Values estimated by a neural network:

[ML-r²SCAN with HSE06 band edges] LaMgCoHg3O7 (P31c, no. 159), Co-on-La antisite defect (CoLa) (remark: further charges may be stable): transition level above valence band (0/-1) = 1.88 eV
[ML-r2SCAN meta-GGA] KRbFeNiO4 (Cc, no. 9), (010) face: surface energy = 0.47 J/m²
[ML-r²SCAN+rVV10] Ni(111)–monolayer h-BN interface: unrelaxed work of separation = 0.79 J/m²
[ML-HSE06 + spin-orbit coupling] Si0.25Ge0.75/In0.625Ga0.375P heterostructure grown on GaAs(001) (remark: this method failed a lab check): electron barrier from the first layer into the second = 0.07 eV
[ML-HSE06 hybrid DFT] C12H10Cl2N6O8 (P-1, no. 2), (001) face, from the bulk band edges: ionization potential = 6.91 eV
[ML-r²SCAN+rVV10 with HSE06 band edges] WSe2(0001) with an Ar(100) overlayer: valence offset (film less substrate) = -5.96 eV
[an ML model of a dielectric-dependent hybrid + spin-orbit coupling] Ba0.5Ca0.5TiO3/CaSnO3 heterostructure grown on BiYO3(001) (remark: this method failed a lab check): hole barrier from the first layer into the second = 1.01 eV
[ML-r²SCAN+rVV10 with HSE06 band edges] TiAl(101)/CaF2(111): electron barrier = 2.81 eV